1. hexagonal MoC(10-10)/tetragonal BPO4(100) Schottky contact: ML-r2SCAN+rVV10 with HSE06 band edges (remark: this method failed a lab check) n-type Schottky barrier height 3.66 eV
2. Pnma Co2Si(100) on C2/c SrGa4O7(100), fit 2: ML-r2SCAN+rVV10 with HSE06 band edges (remark: this method failed a lab check) n-type Schottky barrier height 1.27 eV
3. fcc Pt(111)/antifluorite K2Te(110) Schottky contact, coincidence cell 2: ML-r2SCAN+rVV10 with HSE06 band edges (remark: this method failed a lab check) n-type Schottky barrier height 0.80 eV
4. Pm-3m NdZn(100) on P-4m2 AlInP2(100) [zincblende (110)]: ML-r2SCAN+rVV10 with HSE06 band edges (remark: this method failed a lab check; 4f levels left out) n-type Schottky barrier height 0.89 eV
5. Pm-3m YB6(111) on P4mm PbTiO3(100): ML-r2SCAN+rVV10 with HSE06 band edges (remark: this method failed a lab check) n-type Schottky barrier height 0.27 eV
6. CaCu5-type YCo5(0001)/rhombohedral RbTmO2(0001) Schottky contact: ML-r2SCAN+rVV10 with HSE06 band edges (remark: this method failed a lab check; 4f levels left out) n-type Schottky barrier height 4.38 eV
7. monoclinic MoO2(010)/orthorhombic OsAs2(101) Schottky contact: ML-r2SCAN+rVV10 with HSE06 band edges (remark: this method failed a lab check) n-type Schottky barrier height 0.60 eV
8. monoclinic Ni3Sn4(001)/rhombohedral LiTaO3(11-20) Schottky contact: ML-r2SCAN+rVV10 with HSE06 band edges (remark: this method failed a lab check) n-type Schottky barrier height 0.99 eV
9. hexagonal MoC(11-20)/tetragonal Cu2ZnSiTe4(001) Schottky contact: ML-r2SCAN+rVV10 with HSE06 band edges (remark: this method failed a lab check) n-type Schottky barrier height 0.53 eV
10. orthorhombic TiSi(001)/loellingite FeAs2(010) Schottky contact: ML-r2SCAN+rVV10 with HSE06 band edges (remark: this method failed a lab check) n-type Schottky barrier height 0.33 eV
11. hexagonal CrSb(10-11)/pyrochlore La2Sn2O7(100) Schottky contact: ML-r2SCAN+rVV10 with HSE06 band edges (remark: this method failed a lab check) n-type Schottky barrier height 0.75 eV
12. hcp Os(0001)/orthorhombic TlF(001) Schottky contact: ML-r2SCAN+rVV10 with HSE06 band edges (remark: this method failed a lab check) n-type Schottky barrier height 1.14 eV
13. marcasite-type NiSb2(110)/cubic CdTe(110) Schottky contact: ML-r2SCAN+rVV10 with HSE06 band edges (remark: this method failed a lab check) n-type Schottky barrier height 0.46 eV
14. cubic VH2(111)/cubic Si(100) Schottky contact: ML-r2SCAN+rVV10 with HSE06 band edges (remark: this method failed a lab check) n-type Schottky barrier height 0.57 eV
15. Pnma Pt2Ge3(001) on I4/mmm Sr4P2O(001), fit 3: ML-r2SCAN+rVV10 with HSE06 band edges (remark: this method failed a lab check) n-type Schottky barrier height 0.73 eV
16. cubic MgPd(110)/cubic BeS(110) Schottky contact: ML-r2SCAN+rVV10 with HSE06 band edges (remark: this method failed a lab check) n-type Schottky barrier height 1.47 eV